Output of a DFT surrogate for known or invented materials (not calculations):

Formula  Space group  Method  Result
Y4Hf5Mg6Ag3N9  R-3, no. 148  ML-r2SCAN  imaginary part of the dielectric constant at a wavelength of 633 nm 9.1
LiNpH2Cl8  P-1, no. 2  ML-r2SCAN+rVV10 shifted to the HSE06 gap  photon energy hν at the 1 per micron onset of direct absorption 3.06 eV
CaNa2MgF6  P21/c  ML-r2SCAN shifted to the HSE06 gap  photon energy hν at the 1 per micron onset of direct absorption 9.36 eV
Ag5NbS4F2  Amm2, no. 38  ML-r2SCAN  estimated rate of change of the minimum vertical gap with the natural logarithm of volume 0.53 eV